Within ML-r2SCAN, Al4Ge2IrY (space group P4/mmm, No. 123) is found to have a bulk modulus of 104 GPa.

V5Al2N3 (space group R-3m) was studied in ML-r2SCAN, where its bulk modulus equals 194 GPa.

Within ML-r2SCAN, Al2C4SiSnV8 (space group P-31m, No. 162) is found to have a bulk modulus of 183 GPa.

Within ML-r2SCAN+U, Ga3InLa4O12 (space group P-1, No. 2) is found to have a bulk modulus of 173 GPa.

BKO2 (space group R-3c, No. 167) was studied in ML-r2SCAN, where its bulk modulus equals 34 GPa.

Within ML-r2SCAN, Mg2S4Sn (space group C2/c, No. 15) is found to have a bulk modulus of 61 GPa.

Fe4RhTa (space group F-43m, No. 216) was studied in ML-r2SCAN, where its bulk modulus equals 196 GPa.

TiRu5Ga4 (space group P4/mmm) was studied in ML-r2SCAN, where its bulk modulus equals 230 GPa.